Surrogate-model predictions for real and hypothetical materials (not first-principles results).

Formula, Symmetry, Functional, Phonon contribution to the Helmholtz free energy (T = 600 K) [meV/atom]
rhombohedral ordered Cs2Rb0.5Li0.5GaF6, "R-3m, rhombohedral", ML-DFT-r2SCAN, -143
tetragonal GaTc4P2, "P4_2/mnm, tetragonal", ML-DFT-r2SCAN, -113